Estimates, from a fitted model

Table. ML-estimated fundamental gap [eV].
Sn0.2Ge0.8Se, 1.01
CrFe(EuO3)2, 1.65
NaGaSe2, 2.93
AlAs0.96P0.04H4O6, 5.92
CeCl0.25Br0.75O, 3.12
TbCuTeO (space group P4/nmm), 2.15
ZrTe0.1S0.9Se, 1.07
GdSc3Fe3CoO12, 1.83
CoP3O9 (space group P63), 3.97
Ba0.1Ca0.9ZrO3, 5.60
cesium dititanate (space group C2/m), 4.10
BaPr2S4, 2.72
P2H16N4S7, 3.48
CsPbBr1.02Cl1.98, 2.70
PtBiSeB2, 0.57
KNb0.62Ta0.38O3, 3.19
Cs3ZnH5, 4.18
K0.15Rb0.85CoO2, 1.31
NaPrS2, 3.33
AlSiAgSe4 (space group I-4), 2.89
Cl0.7F0.3PS, 3.04
Na2WS4, 2.44
MgAs0.93Bi0.07, 1.08
SrZnSiS4, 4.14